formula	space group	functional	result
orthorhombic RbK2AgO2	Pnnm	ML-r2SCAN meta-GGA	ε<sub>∞</sub> 3.19
TlAuS<sub>2</sub>	#63	ML-HSE06 hybrid DFT	ε<sub>∞</sub> 8.2
K<sub>2</sub>CoSe<sub>2</sub>	#143	ML-r2SCAN+U and HSE06	ε<sub>∞</sub> 4.00
Sr4MgO5	R32	ML-r2SCAN meta-GGA	electronic contribution to the dielectric constant from r2SCAN 3.51
BiCoO3	Pna21	ML-HSE06, on the structure from r2SCANh	electronic contribution to the relative permittivity at the HSE06 level 7.05
SrCa<sub>3</sub>Re<sub>6</sub>WO<sub>28</sub>	#2	ML-r2SCAN meta-GGA	ε<sub>∞</sub> 2.93
HgCl<sub>2</sub> (mercury(II) chloride)	#62	ML-HSE06 hybrid DFT	ε<sub>∞</sub> 3.65
Be<sub>2</sub>Hf<sub>7</sub>O<sub>16</sub>	#225	ML-r2SCAN and HSE06	ε<sub>∞</sub> 4.23
SnB<sub>2</sub>Se<sub>4</sub>	#66	ML-r2SCAN and r2SCAN+rVV10	ε<sub>∞</sub> 9.4
CsLaCdSe<sub>3</sub>	#63	ML-HSE06 hybrid DFT	ε<sub>∞</sub> 4.86
TlNdO<sub>3</sub>	#73	ML-r2SCAN meta-GGA	ε<sub>∞</sub> 5.03
Cs<sub>3</sub>ReF<sub>8</sub>	#186	ML-r2SCAN and HSE06	ε<sub>∞</sub> 2.21
LaIn<sub>3</sub>O<sub>6</sub>	#14	ML-r2SCAN+U and HSE06	ε<sub>∞</sub> 4.22
BaY<sub>6</sub>Hf<sub>2</sub>Cu<sub>3</sub>Ag<sub>3</sub>O<sub>17</sub>	#2	ML-r2SCANh	ε<sub>∞</sub> 4.31
AgKCdSiSe<sub>4</sub>	#82	ML-HSE06 hybrid DFT	ε<sub>∞</sub> 5.52
Cs<sub>4</sub>Bi<sub>2</sub>CdBr<sub>12</sub>	#166	ML-r2SCAN and r2SCAN+rVV10	ε<sub>∞</sub> 3.70
CsLiO	#166	ML-r2SCAN meta-GGA	electronic contribution to the dielectric constant from r2SCAN 3.46
BSe (boron monoselenide)	#166	ML-r2SCAN meta-GGA	electronic contribution to the dielectric constant from r2SCAN 6.73
Cs<sub>3</sub>NpO<sub>4</sub>(OH)<sub>2</sub>·3H<sub>2</sub>O	#15	ML-r2SCAN meta-GGA	ε<sub>∞</sub> 2.73
Mg<sub>3</sub>HgTe<sub>4</sub>	#215	ML-HSE06 hybrid DFT	ε<sub>∞</sub> 6.12
Ba<sub>2</sub>CaSnTe<sub>4</sub>	#10	ML-r2SCAN and r2SCAN+rVV10	ε<sub>∞</sub> 7.51
Ac<sub>6</sub>Hf<sub>3</sub>As<sub>4</sub>Se<sub>15</sub>	#161	ML-r2SCAN and HSE06	ε<sub>∞</sub> 9.3
MgAlGa<sub>2</sub>GeN<sub>5</sub>	#36	ML-r2SCAN meta-GGA	electronic contribution to the dielectric constant from r2SCAN 4.99
ZrTiNbV<sub>2</sub>O<sub>9</sub>	#10	ML-HSE06 hybrid DFT	ε<sub>∞</sub> 6.53
K<sub>4</sub>InP<sub>2</sub>PtC<sub>2</sub>S<sub>14</sub>	#19	ML-r2SCAN and r2SCAN+rVV10	ε<sub>∞</sub> 4.26
PbFe<sub>4</sub>V<sub>2</sub>O<sub>12</sub>	#160	ML-HSE06, on the structure from r2SCAN+U	ε<sub>∞</sub> 5.21
Cu<sub>3</sub>SiIr<sub>3</sub>S<sub>8</sub>	#91	ML-r2SCAN meta-GGA	electronic contribution to the dielectric constant from r2SCAN 12.2
AgMg<sub>2</sub>TlSe<sub>4</sub>	#15	ML-r2SCAN and r2SCAN+rVV10	ε<sub>∞</sub> 7.57
MgCd<sub>2</sub>Si<sub>2</sub>SnP<sub>6</sub>	#6	ML-r2SCAN meta-GGA	electronic contribution to the dielectric constant from r2SCAN 9.1
CdInGaSiN4	Pc	ML-r2SCANh	ε<sub>∞</sub> 5.39
SrLaGd<sub>2</sub>Cu<sub>2</sub>TaS<sub>10</sub>	#2	ML-HSE06, on the structure from r2SCAN+U	ε<sub>∞</sub> 7.36
Ba<sub>3</sub>NbAs<sub>3</sub>O	#62	ML-r2SCAN meta-GGA	ε<sub>∞</sub> 7.11